The following values are all machine-learning estimates of the named functional's results, rather than calculations or measurements. Some random noise has been added.

We report the ML-predicted r2SCAN segregation energy (best interface site versus semiconductor bulk, negative values favour pile-up) for the Zr6FeAl2/Si (001) heterointerface hosting the C_Si substitutional defect (remark: an idealized interface) as -0.97 eV.
Note that the ML-predicted HSE06 binding energy (positive if they attract) (between neutral defects) for bismuth substituting for nitrogen adjacent to germanium substituting for boron (BiN–GeB) in c-BN is about -1.6 eV.
The ML-predicted r2SCAN number for the interfacial segregation energy (energy at the preferred interface site, taking the semiconductor interior as zero) of the Ti/SiGe (110) heterointerface hosting a single Cu interstitial (remark: an idealized interface) is about -1.8 eV.
Estimated association energy (neutral defects, energy cost of separating the pair) for F on O's site next to S on O's site in hexagonal La2O3 (P-3m1) (ML-predicted HSE06): 0.06 eV.
The ML-predicted HSE06 functional places the binding energy (positive if they attract) (between neutral defects) for the (Sc_Ge–La_Ge) defect complex in zincblende Si0.5Ge0.5 (ordered alloy structure) at 1.48 eV.
Going by ML-predicted HSE06, the association energy (neutral pair from neutral constituents, positive if bound) for interstitial Ta neighboring Be substituting for Ge in rutile germanium dioxide (P42/mnm) should be about 7.39 eV.
Within ML-predicted HSE06, the association energy (neutral defects, positive if bound) for the Te–Li complex (Te_{Ge}–Li_{i}) in diamond-cubic Ge (Fd-3m, #227) comes to about 0.32 eV.
ML-predicted r2SCAN+rVV10 separation energy per unit area (after relaxation, impurity kept on the side that minimizes the energy) for Ag (001) on C40-structured TaSi2 (0001) with 6.1e14 atoms/cm² of S trapped beneath the film (remark: this method has passed no lab check, and failed one on pairs that react): about 1.03 J m-2.
Note on Be on Ge's site next to interstitial Co in diamond-cubic Ge (Fd-3m): E_bind for neutral defects (energy cost of separating the pair) with ML-predicted HSE06 is 1.6 eV.
Note on the In<sub>Ge</sub>-Li<sub>Si</sub> complex in zincblende Si<sub>0.5</sub>Ge<sub>0.5</sub> (F-43m, ordered arrangement of the alloy atoms): binding energy of the complex (energy released on pairing) for neutral defects with ML-predicted HSE06 is 1.3 eV.
System: Ta on Si's site next to interstitial Mn in diamond cubic Si (Fd-3m); functional: ML-predicted HSE06; binding energy (positive if they attract) (between neutral defects): about 1.76 eV.
For the Ti interstitial at the interface of Cu on Si (110) (remark: an idealized interface), ML-predicted r2SCAN gives the best-site segregation energy (interface minus semiconductor interior) as about -1.40 eV.
Based on ML-predicted HSE06, the interstitial trapping energy for the Co_i defect bound to a complex of one vacancy and one C on adjoining lattice sites in diamond-cubic Ge (Fd-3m) (remark: all defects neutral) is estimated at about 4.14 eV.
Estimated interfacial segregation energy for Sn on the Si sublattice at the interface that Si (110) forms with ZrW2 (remark: an idealized interface) (ML-predicted r2SCAN): -0.6 eV.
Turning to a layer of Bi (0001) on a substrate of W-terminated tungsten carbide-structured WC (0001) with 3.4e14 O atoms per square centimetre sandwiched between them (remark: this method has passed no lab check, and failed one on pairs that react), the ML-predicted r2SCAN+rVV10 interfacial work of separation (both surfaces relaxed, impurity retained by the one that binds it more strongly) amounts to 1.1 J m-2.
